Estimated by a model fitted to DFT

Cu_i-N_i in ordered Hf0.5Zr0.5O2 (Pc, no. 7) (an ordered alloy) was studied in ML-predicted HSE06 hybrid DFT, where its pair binding energy for EF at the CBM (isolated defects minus complex) equals 0.49 eV. Within ML-estimated HSE06 hybrid DFT, B_Ga-Fe_Ga in cubic GaAs is found to have a pair binding energy for EF at the CBM (isolated defects minus complex) of 0.02 eV. Cr_i-K_i in ceria (CeO2) (Fm-3m, no. 225) was studied in surrogate HSE06 hybrid DFT, where its pair binding energy for neutral defects (isolated defects minus complex) equals 0.51 eV. Sc_Mg-K_i in B1 MgO was studied in surrogate HSE06 hybrid DFT, where its pair binding energy for Sc_Mg⁰ + K_i⁺¹ -> (Sc_Mg-K_i)⁺¹ (isolated defects minus complex) equals 0.15 eV. Within estimated HSE06 hybrid DFT, In_Hf-v_Hf in baddeleyite-type HfO2 is found to have a pair binding energy for In_Hf⁻¹ + v_Hf⁺¹ -> (In_Hf-v_Hf)⁰ (isolated defects minus complex) of 0.62 eV. Within estimated HSE06 hybrid DFT, As_Si-Be_i in α-quartz SiO2 is found to have a pair binding energy for As_Si⁻¹ + Be_i⁰ -> (As_Si-Be_i)⁻¹ (isolated defects minus complex) of 1.17 eV. W on Sn's site next to interstitial Cl in rutile SnO2 (P42/mnm) was studied in ML-predicted HSE06 hybrid DFT, where its pair binding energy for W_Sn⁰ + Cl_i⁺¹ -> (W_Sn-Cl_i)⁺¹ (isolated defects minus complex) equals 0.66 eV. Si_Ga-Co_i in monoclinic Ga2O3 was studied in ML-estimated HSE06 hybrid DFT, where its pair binding energy for EF at midgap (isolated defects minus complex) equals -0.84 eV.